Estimates for ideal, clean interfaces

ML-r²SCAN+rVV10 predicts that AlAs(110)/Rb2O(110) has a work of separation of 1.1 J/m².
ML-r²SCAN+rVV10 predicts that Tm(0001)/Sr3As4(010) (remark: this method failed a lab check: work of separation) has a work of separation of 1.9 J/m².
ML-r²SCAN+rVV10 gives Ti3Se4(10-10)/Sr3SiO(100) (remark: this method failed a lab check: work of separation) a work of separation of 1.3 J/m².
ML-r²SCAN+rVV10 gives Au(110)/cubic PbTiO3(110) (remark: this method failed a lab check: work of separation) a work of separation of 0.8 J/m².